# Learned estimates of DFT results for known or invented materials

| Formula | Space group | System | Method | Remark | Result |
|---|---|---|---|---|---|
| Zr(0001) on Ti-ended PbTiO3(100) (tetragonal perovskite structure) | - | - | ML-r2SCAN+rVV10 with HSE06 band edges | - | electron barrier 0.26 eV |
| K2NaAsO4 | C2/m | - | ML-r2SCAN meta-GGA | - | hole mass 8.7 m_e |
| amorphous 41.7TiO2·34.4SiO2·19.8SrO·4.2Y2O3 | - | - | ML-HSE06 hybrid DFT | a learned potential made the glass | estimated gap with tail states 4.54 eV |
| LaGdOs2P2O2 | P4mm, tetragonal | - | ML-r2SCAN meta-GGA | - | plasma frequency 2.76 eV |
| Ga2Se | P21/m | - | ML-r2SCAN+rVV10 | without LO-TO splitting | highest zone-center phonon 240 cm-1 |
| bilayer TiAgAs2Se6 | - | - | ML-r2SCAN+rVV10 | this method failed a lab check | work of separation 0.314 J/m² |
| MnSn3Mo3Se3O27(11-20) surface | R3, rhombohedral | from the bulk band edges | ML-HSE06 hybrid DFT | - | ionization potential 10.16 eV |
| IrAsS4 | C2/m | at 300 K | ML-r2SCAN+rVV10 | - | isotopically pure lattice thermal conductivity 25.0 W/(m K) |
| RhSb/Ge(111) metal-semiconductor junction | - | - | ML-r2SCAN with HSE06 band edges | this method failed a lab check | electron barrier 0.66 eV |
| amorphous W10Si75O6H9 (ρ = 2.172 g/cm³) | - | - | ML-r2SCAN+rVV10 | a learned potential made the glass | formation energy -0.01 eV/atom |
| TiN(001) on LaScO3(010) (orthorhombic perovskite structure) | - | - | ML-r2SCAN+rVV10 with HSE06 band edges | - | electron barrier 2.09 eV |
| SrTiO3(100)/SnNb2O6(100) heterojunction | - | - | ML-r2SCAN+rVV10 with HSE06 band edges | - | valence offset (film less substrate) -1.32 eV |
| amorphous As42Sb9Te49 | - | - | ML-r2SCAN+rVV10 | a learned potential made the glass | formation energy 0.10 eV/atom |
| Ru3Ga | C2/m | neutral Ru vacancy, Ru-rich | ML-r2SCAN meta-GGA | - | formation energy 1.30 eV |
| C12H8N2O9P2VFe2 | P-1 | - | ML-r2SCAN+rVV10 | - | estimated band gap 1.18 eV |
| Na2Yb(CO3)2F | C2/c | - | ML-r2SCAN meta-GGA | - | formation energy -2.34 eV/atom |